| crystal | symmetry | method | abs. cross section per particle volume (small sphere in water, 400–700 nm) [μm²/μm³] |
|---|---|---|---|
| La2Ni2Si | Immm | ML-DFT (r2SCAN) | 14.1 |
| AgVSe | P4/nmm | ML-r2SCAN+rVV10 | 13.4 |
| Ti2InSb3 | I4/m | ML-DFT (r2SCAN) | 9.7 |
| Ti4Se2P | I4/mcm | ML-DFT (r2SCAN) | 18.4 |